Estimated by a model fitted to DFT

According to estimated r2SCAN+rVV10, P63/mmc Hf3Al3C5(0001) on R-3m B6P(0001) (remark: this method failed a lab check: work of separation) has a work per unit area to separate the interface into two free surfaces of 3.38 J m-2.
At the estimated r2SCAN+rVV10 level, Pbam PbZrO3(100) on Pnma Sb2Se3(100) shows a work per unit area to separate the interface into two free surfaces of 0.43 J m-2.
At the estimated r2SCAN+rVV10 level, monoclinic CuAl(001) deposited on bcc Na(111) shows a work per unit area to separate the interface into two free surfaces of 1.43 J m-2.
At the estimated r2SCAN+rVV10 level, hexagonal TlInS2(0001) deposited on orthorhombic SnS(100) shows a work per unit area to separate the interface into two free surfaces of 0.26 J m-2.
According to estimated r2SCAN+rVV10, R3m InSe(0001) on R-3m B(11-20) has a work per unit area to separate the interface into two free surfaces of 1.34 J m-2.
According to estimated r2SCAN+rVV10, Ima2 Ca2Al2O5(010) on Pnma YAlO3(001) has a work per unit area to separate the interface into two free surfaces of 3.04 J m-2.
According to estimated r2SCAN+rVV10, hexagonal Na3As(0001) deposited on trigonal ZrS2(0001) has a work per unit area to separate the interface into two free surfaces of 0.66 J m-2.
According to estimated r2SCAN+rVV10, bcc W(110) deposited on tetragonal CoSn2(101) has a work per unit area to separate the interface into two free surfaces of 3.4 J m-2.
According to estimated r2SCAN+rVV10, cubic La(100) deposited on cubic BaSnO3(100) (remark: this method failed a lab check: work of separation) has a work per unit area to separate the interface into two free surfaces of 3.35 J m-2.
At the estimated r2SCAN+rVV10 level, Pm-3m Ni3Ge(110) on I41/amd Mo2N(001) shows a work per unit area to separate the interface into two free surfaces of 3.86 J m-2.
At the estimated r2SCAN+rVV10 level, Ni(111) on AlF3(10−10) (rhombohedral trifluoride structure) (remark: this method failed a lab check: a work of adhesion's change between two substrates) shows a reversible work per unit area to separate the interface into two free surfaces of 0.75 J m-2.
At the estimated r2SCAN+rVV10 level, Cmcm Hf3AlN(021) on I4/mmm ZrH2(101) shows a work per unit area to separate the interface into two free surfaces of 2.9 J m-2.